ML estimates for real and hypothetical materials

rhombohedral Ra4SiI4 in #148
functional: ML-HSE06
high-frequency dielectric constant: 5.36

tetragonal SnHgNaRbTe4 in #82
functional: ML-r2SCAN
predicted E_gap: 1.04 eV

monoclinic LiNdSrTe3 in #11
functional: ML-r2SCAN+rVV10
hole effective mass mh*: 0.74 m_0

monoclinic Bi3Y12AsO28 in #12
functional: ML-r2SCAN
remark: without LO-TO splitting
maximum zone-center phonon frequency (no LO-TO splitting): 710 cm⁻¹